Crystal; Symmetry; Method; Remark; Result
FFr3O4Se; #140; ML-r2SCAN shifted to the HSE06 gap; -; 589 nm absorption coefficient due to k-conserving transitions 0.0 per μm
Fe2Rb3Sc3Se10; #2; ML-r2SCAN+rVV10; -; max. phononic bandgap width 16 cm-1
Ba3Ca2La3; #193; ML-r²SCAN; probably metallic, and in good metals electrons carry most of the heat; theoretical minimum κL 0.237 W/m·K
FeRhV2; #123; ML-r²SCAN; -; ρλ 8.7 ×10⁻¹⁶ Ω m²